Estimates for ideal, clean interfaces

- Ru(0001) (P63/mmc) on a Ta(111) (Im-3m) substrate: estimated r2SCAN+rVV10 work of separation 5.07 J/m²